Estimated by a model fitted to DFT

| compound | symmetry | case | functional | remark | result |
|---|---|---|---|---|---|
| TiO2 | - | interstitial F atom in charge state +1, anatase | ML-HSE06 | - | migration barrier 2 eV |
| 4H-SiC | - | Zn on the Si sublattice directly beside the B_C substitutional defect | ML-estimated HSE06 | - | binding energy for B_C(0) + Zn_Si(-1) → B_C–Zn_Si(-1) 1.42 eV |
| HfZrO4 | Pc | single C atom replacing Hf adjacent to one Co atom in an interstitial position, an ordered alloy | estimated HSE06 | shallow levels aren't counted | transition level above valence band (-4/-5) 5.11 eV |
| α-quartz SiO2 | - | As_O-Cd_Si pair | surrogate HSE06 | shallow levels aren't counted | location of ε(+2/+1) above the valence band edge 1.6 eV |
| cuprite Cu2O | - | mobile interstitial P in the +3 charge state | ML-predicted r2SCAN | - | migration barrier 1.07 eV |
| rock-salt MgO | - | Zn_Mg-Ni_i pair | estimated HSE06 | - | fixed-charge binding energy (q = 0) 0.5 eV |
| InGaZnO4 | P2/m | Ge_In-Zn_Ga pair, an ordered alloy | ML-predicted HSE06 | - | binding energy of the neutral pair 2.76 eV |
| bixbyite yttrium sesquioxide | - | defect pair of a Cl interstitial defect and a vanadium interstitial defect | ML-hybrid DFT (HSE06) | - | E_b for Cl_{i}^{0} + vanadium_{i}^{+3} ⇌ (Cl_{i}-vanadium_{i})^{+3} (> 0 is attractive) 0.36 eV |
| ZnS | F-43m | interstitial Sn atoms carrying total charge 0, zinc-blende | ML-estimated r2SCAN | - | rate-limiting migration barrier 0.73 eV |
| SiGe, ordered as zinc blende (the real alloy is random) | - | Al on the Ge site paired with As replacing a Si atom | ML-estimated HSE06 | - | binding energy (positive if they attract) (Al_Ge(-1) + As_Si(+1) → Al_Ge–As_Si(0)) 0.68 eV |
| wurtzite AlN | - | Ga on N's site next to In on Al's site | ML-HSE06 | shallow levels aren't counted | +4/+3 ionization level above the VBM 0.9 eV |
| monoclinic ZrO2 | - | Na on the Zr sublattice as a nearest neighbour of Ba at a site normally held by Zr | ML-predicted HSE06 | shallow levels aren't counted | thermodynamic 0/-1 level above the valence band 0.84 eV |